At the ML-r2SCAN+U level, Ca₂FeInO₅ (space group Cmc2₁) shows a mh* of 4.0 m0.
According to ML-r2SCAN, TiZr₅ (space group Cmmm) has a modulus of elasticity in shear of 34.7 GPa.